Estimated by a model fitted to DFT

| Crystal | Symmetry | Case | Theory | Result |
|---|---|---|---|---|
| bixbyite diindium trioxide | - | complex formed by a calcium dopant on an indium site and a zinc dopant on an indium site | surrogate HSE06 | binding energy (positive means attraction) for Ca_In[-1] + Zn_In[0] -> (Ca_In–Zn_In)[-1] 0.36 eV |
| HfZrO4 | Pc | W on Hf's site next to interstitial Be, an ordered alloy | ML-predicted HSE06 | binding energy (positive means attraction) for Fermi level in the middle of the gap -0.14 eV |
| zircon-type hafnium(IV) silicate | - | complex formed by a titanium dopant on a silicon site and a tungsten dopant on a hafnium site | ML-estimated HSE06 | binding energy (positive means attraction) for Ti_Si[0] + W_Hf[+1] -> (Ti_Si–W_Hf)[+1] 0.31 eV |
| alpha-aluminum(III) oxide | R-3c | complex formed by a lutetium dopant on an aluminum site and a native oxygen interstitial | ML-predicted HSE06 | binding energy (positive means attraction) for Lu_Al[0] + Oᵢ[-2] -> (Lu_Al–Oᵢ)[-2] 0.89 eV |